A fitted model's guesses for possibly hypothetical materials (not first-principles results):

At the ML-HSE06 + SOC level, the In$_{0.25}$Al$_{0.25}$Ga$_{0.5}$As$_{0.75}$P$_{0.25}$/Al$_{0.625}$In$_{0.375}$P heterojunction, coherently strained to (001)-oriented GaAs (remark: this method failed a lab check) shows a conduction band step from the first layer to the second layer of -0.13 eV. At the ML-HSE06 level, C$_6$H$_{16}$Cl$_2$N$_2$ (P2$_1$/c, monoclinic) shows a predicted energy band gap of 6.93 eV. At the ML model of a dielectric-dependent hybrid + SOC level, the KNbO$_3$/La$_{0.5}$Bi$_{0.5}$In$_{0.5}$Y$_{0.5}$O$_3$ heterojunction, coherently strained to (001)-oriented Ba$_{0.5}$Ca$_{0.5}$ZrO$_3$ (remark: this method failed a lab check) shows a valence band step from the second layer to the first layer of -0.38 eV. At the ML-r2SCAN with HSE06 band edges level, the point defect Ni$_\text{i}$ in CdSiAsP (I2$_1$2$_1$2$_1$, orthorhombic) (at the chemical potential limit most favorable to the defect) (remark: further charges may be stable) shows an energy of defect formation with the Fermi level at the gap centre of 1.57 eV. At the ML-r²SCAN level, BeIn on amorphous HfO2 with 4.5 O/nm² between them (remark: a learned potential made the glass) shows a rigid work of separation of 3.57 J/m2. At the ML-r²SCAN level, the a-ZrO$_2$–crystalline GaFe interface, interfacial oxygen 7 nm⁻² (remark: a learned potential made the glass) shows a rigid work of separation of 2.55 J/m2. At the ML-r²SCAN level, CoNi$_2$Ru$_6$ (Fmmm, orthorhombic) shows a plasma frequency ω$_p$ of 4.66 eV. According to ML-r²SCAN, La$_3$Dy$_6$In$_3$BC$_2$(110) surface (Pm-3m, cubic) has a work function Φ of 2.47 eV. According to ML-r2SCAN+rVV10, Bi(01-12)/Bi$_2$Te$_3$ monolayer has an unrelaxed W$_{sep}$ of 0.35 J/m2. At the ML-r²SCAN level, Bi in Cu at 850 K shows a grain-boundary segregation free energy ΔG$_{seg}$ of -1.01 eV. At the ML-r²SCAN level, Y$_2$Ni$_3$CuP$_4$ (P-4m2, tetragonal) shows a B$_0$ of 146 GPa. According to ML-r²SCAN, In$_6$Co$_7$Si$_8$Os (I-43m, cubic) has an E$_{form}$ of -0.15 eV atom⁻¹. At the ML-r2SCAN+rVV10 level, Al$_{0.66}$Sr$_{0.15}$Ti$_{0.12}$Hf$_{0.07}$O$_{1.52}$ glass (remark: a learned potential made the glass) shows a mass density ρ$_m$ of 3.97 g/cm^3. At the ML-r²SCAN level, Sr2GeO4 (P21/c) (remark: without LO-TO splitting) shows a highest Γ-point phonon frequency of 799 cm^-1. According to ML-RPBE, CsMn$_4$S$_8$(0001) surface (R-3m, rhombohedral) has an energy of adsorption of OH (GGA-RPBE) of 1.12 eV. According to ML-r²SCAN, the a-Al$_2$O$_3$–La$_3$Ir interface (remark: a learned potential made the glass) has a rigid work of separation of 2.76 J/m2. According to ML-r²SCAN, CaMoON$_2$ (P1, triclinic) has a G-modulus of 75 GPa. At the ML-r2SCAN+U and HSE06 level, MnO(SO$_4$) (P-1, triclinic) shows a static relative permittivity of 17.0. According to ML-r²SCAN, CsBC2O6 (I-42d) has an electron effective mass of 1.18 m_e. According to ML-r²SCAN, the (010) surface of YAlAu (Cmcm) has a work function Φ of 3.01 eV. At the ML-r2SCAN+U level, Ca$_2$MgMoO$_6$(102) surface (P2$_1$/c, monoclinic) shows an IP of 6.17 eV. According to an ML model of the study of a defect (r2SCAN, against HSE06's band edges, with one trapped carrier's self-interaction removed), the point defect Na$_\text{i}$ in Pb$_2$ZrO$_5$ (I4/mmm, tetragonal) (remark: further charges may be stable) has an E$_f$(defect) at E$_F$ = (E$_V$ + E$_C$)/2 for the most favorable chemical potentials of 1.22 eV. At the ML-r2SCAN+rVV10 with HSE06 band edges level, a LaZn$_5$(10-10)/Bi$_2$SiO$_5$(100) stack (remark: this method failed a lab check) shows a Schottky barrier Φ$_n$ of 0.84 eV. According to ML-r²SCAN, Rh$_3$ZnGa$_3$ (Cmcm, orthorhombic) has a G-modulus of 64 GPa. According to ML-r2SCAN+rVV10, the Pb(001)/rock salt-structured VC(110) interface (remark: this method failed a lab check) has a W$_{sep}$ of 1.91 J/m2. According to ML-PBEsol + SOC, Rb10Ag3O4 (R-3m) has a ρ(300 K) of 56 micro-ohm cm. At the ML-r2SCAN+rVV10 level, Re(0001) on PdSi(111) (MnP structure) (remark: this method failed a lab check) shows a W$_{sep}$ of 3.83 J/m2. At the ML-r2SCAN+rVV10 with HSE06 band edges level, the TiO$_2$(100) (P4$_2$/mnm)/CdTe(110) heterojunction shows a valence band step from the substrate to the film of -2.59 eV. At the ML-HSE06 level, Al$_{0.52}$Sc$_{0.39}$Ta$_{0.09}$O$_{1.59}$ glass (remark: a learned potential made the glass) shows a predicted bandgap with tail states of 5.21 eV. According to ML-r2SCAN+U, BaSr3Mn4O12 (R-3m) has an effective mass of holes of 2.09 m_e. At the ML-r2SCAN, quasi-harmonic to first order level, SnPdAlGe2 (I-4m2) shows a r²SCAN orientation-averaged coefficient of linear thermal expansion at 300 K of 13.2 10⁻⁶/K. At the ML-r²SCAN level, HgZr4N3 (R-3m) shows a G-modulus of 97 GPa.